None of the values below was calculated or measured; each is a machine-learned estimate of what the named method would yield. Some random noise has been added.

The entry for one fluorine atom in an interstitial position bound to the dopant-decorated vacancy AsV in diamond cubic silicon (#227) records the ML-estimated HSE06 attachment energy (one extra neutral interstitial joining a neutral cluster, positive if bound) as 2.63 eV.
Based on ML-estimated r2SCAN, the bulk-to-interface transfer energy (dopant energy at the best interface site minus that in the semiconductor) for one boron atom in an interstitial position in the interfacial region of PdGa/Si(111) (remark: an idealized interface) is estimated at about -2.4 eV.
For the a-Al<sub>0.6</sub>Hf<sub>0.4</sub>O<sub>1.7</sub>/SiGe(100) interface with sulfur on a host lattice site (remark: an idealized interface; a learned potential made the glass), ML-estimated r2SCAN gives the segregation energy per atom (most stable interface position minus a position inside the semiconductor) as -1.54 eV.
We report the ML-estimated r2SCAN solute segregation energy (energy with the dopant at its preferred interface site less that with it in the semiconductor) for interstitial aluminum sitting between the BaGe (relaxed from COD 2311050) film and the Si(100) surface (remark: an idealized interface) as about -1.87 eV.
The ML-estimated HSE06 number for the binding energy of the added interstitial of an extra fluorine atom between lattice sites attached to the vacancy-centred P2V cluster in diamond-cubic germanium (Fd-3m) (remark: all defects neutral) is 1.97 eV.
The ML-estimated HSE06 data give the binding energy (energy cost of separating the pair) for neutral defects for a pair made of a Fe interstitial and C substituting for Hf in hafnium orthosilicate (#141) as 4.39 eV.
Checked the ML-estimated HSE06 pairing energy (energy cost of separating the pair) for neutral defects for the Br_Si-Y_Ge complex in zinc-blende SiGe (F-43m, cubic, ordered alloy) and got 3.7 eV.
ML-estimated HSE06 | a nearest-neighbor Y_La–Ta_i pair in rhombohedral lanthanum aluminum oxide (R-3c) | E_bind (neutral pair from neutral constituents, isolated defects minus complex) | 2.3 eV
The short answer is that the ML-estimated r2SCAN+rVV10 work of separation after relaxation for NiAl(110) on NiSi(111) with nitrogen at a dose of 7.9e14 cm^-2 trapped beneath the film (remark: this method has passed no lab check, and failed one on pairs that react) is 2.5 J/m2.
